Machine-learning estimates, not calculations

| crystal | symmetry | case | method | result |
|---|---|---|---|---|
| alpha-Al2O3 | R-3c | Ga replacing an Al atom next to a Lu atom occupying an Al site | estimated HSE06 | pair binding energy for a Fermi level at the valence band's top -0.09 eV |
| diamond cubic Si | Fd-3m | Pt_Si-Mn_i complex | ML-predicted HSE06 | complex binding energy, Pt_Si(-1) + Mn_i(+1) → Pt_Si–Mn_i(0) 1.45 eV |
| bulk 2H-MoS2 | - | nearest-neighbor pair of interstitial C and a Ga atom occupying a Mo site | ML-HSE06 | binding energy (positive if they attract) (between neutral defects) 2.98 eV |
| monoclinic ZrO2 | - | F_O substitution paired with Li in place of one Zr atom | ML-estimated HSE06 | binding energy for F_O(+1) + Li_Zr(0) → F_O–Li_Zr(+1) 0.6 eV |
| diamond-cubic Ge | Fd-3m | Mg occupying one Ge site with Al on the Ge sublattice as its nearest neighbour | ML-predicted HSE06 | pair binding energy at total charge 0 -0.14 eV |
| α-BeO | - | Cl on O's site next to a vacancy of O | ML-predicted HSE06 | binding energy of the -1 complex 2.89 eV |
| C | Fd-3m | Re migration by the vacancy mechanism, diamond-cubic, on C's site, paired with a vacancy of C, charge 0 | surrogate r2SCAN | energy barrier for diffusion (excluding formation) 8.25 eV |
| orthorhombic Si2N2O | - | Al at a site normally held by Si next to Ti occupying one Si site | ML-predicted HSE06 | complex binding energy for total charge +1 0.26 eV |